{"formula": "orthorhombic SnK₂Cl₆", "sg": "Fmm2", "xc": "ML-r2SCAN+rVV10", "predicted lowest direct bandgap including spin-orbit interaction [eV]": 3.17}
{"formula": "monoclinic Tl₃SbTe₆", "sg": "P2₁/m", "xc": "ML-r2SCAN+rVV10", "predicted lowest direct bandgap including spin-orbit interaction [eV]": 0.34}
{"formula": "monoclinic CaK₄Si₂Te₆", "sg": "C2", "xc": "ML-r2SCAN+rVV10", "predicted lowest direct bandgap including spin-orbit interaction [eV]": 2.31}
{"formula": "monoclinic PaDy₃P₂N₈", "sg": "P2₁", "xc": "ML-HSE", "remark": "4f levels left out", "predicted lowest direct bandgap including spin-orbit interaction [eV]": 3.10}
{"formula": "trigonal AlGaTeSe", "sg": "P3m1", "xc": "ML-r2SCAN+rVV10", "predicted lowest direct bandgap including spin-orbit interaction [eV]": 1.20}
{"formula": "rhombohedral ThMgN₂", "sg": "R-3m", "xc": "ML-r²SCAN", "predicted lowest direct bandgap including spin-orbit interaction [eV]": 2.14}
{"formula": "monoclinic AlRb₃O₃", "sg": "C2/m", "xc": "ML-GW (G0W0 from r2SCAN)", "predicted lowest direct bandgap including spin-orbit interaction [eV]": 5.61}
{"formula": "rhombohedral HfSrN₂", "sg": "R-3m", "xc": "ML-HSE", "predicted lowest direct bandgap including spin-orbit interaction [eV]": 1.64}
{"formula": "monoclinic CeBaNa₂S₄", "sg": "C2/c", "xc": "ML-HSE", "predicted lowest direct bandgap including spin-orbit interaction [eV]": 2.12}
{"formula": "tetragonal HgCsRbTe₂", "sg": "P-42m", "xc": "ML-r2SCAN+rVV10", "predicted lowest direct bandgap including spin-orbit interaction [eV]": 0.70}
{"formula": "triclinic OsTl₂Cl₆", "sg": "P1", "xc": "ML-HSE", "predicted lowest direct bandgap including spin-orbit interaction [eV]": 1.45}
{"formula": "orthorhombic HoSrBaAsO₆", "sg": "P222", "xc": "ML-r²SCAN", "remark": "4f levels left out", "predicted lowest direct bandgap including spin-orbit interaction [eV]": 4.27}
{"formula": "tetragonal Bi₂Sr₅O₂", "sg": "P4/mmm", "xc": "ML-GW (G0W0 from r2SCAN)", "predicted lowest direct bandgap including spin-orbit interaction [eV]": 1.18}
{"formula": "tetragonal TlTa₆Ca₄KO₂₀", "sg": "P4/mmm", "xc": "ML-r²SCAN", "predicted lowest direct bandgap including spin-orbit interaction [eV]": 2.58}
{"formula": "monoclinic Ti₂YNaTeO₉", "sg": "P2₁/m", "xc": "ML-GW (G0W0 from r2SCAN)", "predicted lowest direct bandgap including spin-orbit interaction [eV]": 4.79}
{"formula": "orthorhombic CeSrO₃", "xc": "ML-r²SCAN", "predicted lowest direct bandgap including spin-orbit interaction [eV]": 2.33}
{"formula": "tetragonal Ga₂ZnSe₄", "sg": "I-42m", "xc": "ML-HSE", "predicted lowest direct bandgap including spin-orbit interaction [eV]": 1.98}
{"formula": "rhombohedral Ag₃BS₃", "sg": "R3c", "xc": "ML-GW (G0W0 from r2SCAN)", "predicted lowest direct bandgap including spin-orbit interaction [eV]": 2.64}
{"formula": "monoclinic RbGeB₃F₁₂", "sg": "Cm", "xc": "ML-r²SCAN", "predicted lowest direct bandgap including spin-orbit interaction [eV]": 6.57}
{"formula": "Ra7LiTa7B2H56", "sg": "I4", "xc": "ML-r²SCAN", "predicted lowest direct bandgap including spin-orbit interaction [eV]": 3.29}
{"formula": "monoclinic SbSnBO₄", "sg": "P2₁", "xc": "ML-HSE", "predicted lowest direct bandgap including spin-orbit interaction [eV]": 3.29}
{"formula": "Ba2MnTiO6", "sg": "P-1", "xc": "ML-r²SCAN", "predicted lowest direct bandgap including spin-orbit interaction [eV]": 1.76}
{"formula": "BaGaSiH", "sg": "P3m1", "xc": "ML-HSE", "predicted lowest direct bandgap including spin-orbit interaction [eV]": 1.33}
{"formula": "Cs3Pd3I4Br5", "sg": "P1", "xc": "ML-HSE", "predicted lowest direct bandgap including spin-orbit interaction [eV]": 2.05}